Estimates for ideal, clean interfaces

Pca21 HfO2(100) on a P63/mmc MoTe2(0001) substrate by surrogate r2SCAN+rVV10 => work of separation W_sep 0.32 J/m2
I4/mmm TaNi2(001) on Pnma Nb2C(100) by surrogate r2SCAN+rVV10 => work of separation W_sep 4.26 J/m2